Machine-learning estimates, not calculations

Cu on C's site next to O on Si's site in 3C-SiC (F-43m) was studied in estimated HSE06, where its binding energy (positive if they attract) (Cu_C(0) + O_Si(+2) → Cu_C–O_Si(+2)) equals 2.72 eV.
Within ML-estimated HSE06, a nearest-neighbor pair of substitutional Pd on the C sublattice and Be on the C site in cubic diamond (C) is found to have a charge-conserving binding energy for Be_C(0) + Pd_C(+1) → Be_C–Pd_C(+1) of 6.09 eV.
Within ML-predicted HSE06, an Y_Zr substitution beside selenium replacing an oxygen atom in m-ZrO2 is found to have an equilibrium binding energy at mid-gap of 0.13 eV.
Within ML-estimated HSE06, Ge occupying one Ga site adjacent to one Si atom in place of a host As atom in zinc-blende GaAs is found to have a binding energy (positive if they attract) (between neutral defects) of 1.93 eV.